Machine-learning estimates, not calculations

estimated r2SCAN+rVV10 run on bct In (110) with a B2 TbZn (110) overlayer finished: work of separation = 1.8 J/m²
estimated r2SCAN+rVV10 run on orthorhombic Cu₃Sn (001) with a CsCl-type VTc (110) overlayer finished: work of separation = 3.3 J/m²
estimated r2SCAN+rVV10 run on hexagonal GaN (0001)A with an orthorhombic RuB₂ (100) overlayer (remark: this method failed a lab check: work of separation) finished: work of separation = 3 J/m²
estimated r2SCAN+rVV10 run on I4/mcm Zr2Si(211) on P63/mmc BaNiO3(11-20) (remark: this method failed a lab check: work of separation) finished: work of separation = 4.4 J/m²
estimated r2SCAN+rVV10 run on cubic CdSe (110) with an orthorhombic GeS (100) overlayer finished: work of separation = 0.3 J/m²
estimated r2SCAN+rVV10 run on P-3m1 Ag2F(01-11) on R-3m Ti8C5(01-12) finished: work of separation = 2.7 J/m²
estimated r2SCAN+rVV10 run on cubic RbBr (100) with a NaCl-type InTe (110) overlayer (remark: this method failed a lab check: work of separation) finished: work of separation = 0.2 J/m²
estimated r2SCAN+rVV10 run on cubic AlAs (100) with a tetragonal LaCuOS (102) overlayer finished: work of separation = 1.3 J/m²
estimated r2SCAN+rVV10 run on orthorhombic Ag₂BaSnS₄ (001) with a wurtz-stannite AgCd₂GaS₄ (100) overlayer finished: work of separation = 0.8 J/m²
estimated r2SCAN+rVV10 run on Ba (110) on a B-terminated MoB₂ (0001) substrate (remark: this method has passed no lab check, and failed one on pairs that react) finished: work of separation = 2.9 J/m²
estimated r2SCAN+rVV10 run on rutile-type IrO₂ (110) with a hexagonal Be (101̄1) overlayer finished: work of separation = 3.6 J/m²
estimated r2SCAN+rVV10 run on hexagonal BeO (0001)A with a hexagonal Ta₃AlC₂ (0001) overlayer (remark: this method failed a lab check: work of separation) finished: work of separation = 3 J/m²
estimated r2SCAN+rVV10 run on hexagonal Mo₂GaC (0001) with an orthorhombic WP₂ (010) overlayer finished: work of separation = 3.6 J/m²
estimated r2SCAN+rVV10 run on orthorhombic Ta₃S₂ (010) with a monoclinic Pd₇Se₂ (001) overlayer finished: work of separation = 1.2 J/m²
estimated r2SCAN+rVV10 run on tetragonal CdGeAs₂ (101) with a fcc Cu (110) overlayer (remark: this method failed a lab check: work of separation) finished: work of separation = 1.7 J/m²
estimated r2SCAN+rVV10 run on t-ZrO₂ (100) with an orthorhombic Rb₂PtS₂ (001) overlayer finished: work of separation = 0.4 J/m²